Crystal, Symmetry, Theory, Remark, Highest-frequency Γ mode without LO–TO splitting [1/cm]
TlN₃H₉F₅, #14, ML-r2SCAN+rVV10, without LO-TO splitting, 3693
Cu₂AgSbTe₄, #107, ML-r2SCAN, without LO-TO splitting, 174
AsSe₂, #136, ML-r2SCAN+rVV10, without LO-TO splitting, 243
GaNi₂Mg, #123, ML-r2SCAN, without LO-TO splitting, 296
TaNdMg₂O₆, #14, ML-r2SCAN, without LO-TO splitting, 789
HfInPSe₆, #38, ML-r2SCAN, without LO-TO splitting, 423
FeMn₂F₉, #13, ML-PBEsol+U, without LO-TO splitting, 645
WPtP2, P63/mmc, ML-r2SCAN, without LO-TO splitting, 437
TaScCa₂Si₂O₁₀, #2, ML-HSE06, without LO-TO splitting, 1018
Ta₃MgLa₄O₁₂, #60, ML-r2SCAN+U, without LO-TO splitting, 733
CoBaO₂Br, #63, ML-r2SCAN+U, without LO-TO splitting, 664
CaGdO₄, #15, ML-r2SCAN, without LO-TO splitting, 945
Ag₂Cd₄GeTe₂S₅, #43, ML-r2SCAN, without LO-TO splitting, 348
CrNaSe₂, #160, ML-r2SCAN, without LO-TO splitting, 271
Th₂Te₃, #71, ML-r2SCAN, without LO-TO splitting, 142
Mg₂Ge₂As₃N, #5, ML-r2SCANh, without LO-TO splitting, 584